Rough figures, taken from calculations and perturbed at random

Within approximate r2SCAN, Ga interstitial carrying total charge +3 in GeO2 (α-quartz) is found to have a rate-limiting migration barrier (along [0 0 1]) of 0.12 eV. Within approximate r2SCAN, the +3 state of interstitially diffusing In in wurtzite BeO (remark: In r2SCAN a form with the displaced host atom further from the guest, or the host further rearranged, lies up to 0.2 eV below the lowest compact form) is found to have a migration barrier (within the (0 0 1) plane) of 1.87 eV.